Rough figures, taken from calculations and perturbed at random.

For NbAl3 on c-BN(110) (remark: this method failed its lab check), the electron barrier at the approximate r²SCAN with HSE06 band edges level of theory is 2.8 eV.
The approximate HSE06+SOC prediction for the electron barrier from the first layer into the second of the junction between SiSn (Sn fraction 0.0625) and Si0.21875Ge0.6875Sn0.09375, pseudomorphic on Si0.28125Ge0.71875(110) is 0.51 eV.
The predicted binding energy (positive if they attract) (Fermi level at the conduction band's bottom) for a pair made of S at the As position and Sn at the In position (S_{As}–Sn_{In}) in CuAu-I ordered InGaAs2 (ordered alloy structure), using approximate HSE06, is about -0.77 eV.
When a pair made of F at the O position and Y at the Hf position (F_{O}–Y_{Hf}) in HfZrO4 (Pc, ordered alloy structure) (remark: the host may rearrange around Y_Hf(+1)) is treated with approximate HSE06, the binding energy (positive if they attract) (Fermi level at the host's own trapped hole's level) is about 0.2 eV.
The predicted partition energy (inside In0.5Ga0.5P less inside GaAs) for N replacing As or P at the interface of In0.5Ga0.5P grown on GaAs(001) (1.56·10¹⁴ at./cm²), using approximate r²SCAN, is -0.26 eV.
The approximate HSE06 prediction for the migration barrier (in all three dimensions) of K migration by the interstitial mechanism in ZnSe (F-43m, zinc-blende, charge +1) is 0.5 eV.
If approximate r²SCAN with HSE06 band edges is used for a film of VP on 4H-SiC(000-1) (remark: this method failed its lab check), the resulting hole barrier is about 2.24 eV.
Estimated migration barrier (in all three dimensions) for migration of the Ga_{Co}–V_{Co} pair in fluorite-type CoSi2 (Fm-3m) (approximate r²SCAN): 3.3 eV.
The approximate r²SCAN segregation energy (from the interior of Si) for the Ge/Si(110) heterojunction with F incorporated interstitially at the interface (0.8·10¹⁴ at./cm²) is about 0.03 eV.
For PbI2 on ZrNI (remark: this method failed a lab check: barrier for holes), the approximate r²SCAN+rVV10 with HSE06 band edges hole barrier from the lower sheet into the upper is about 1.09 eV.
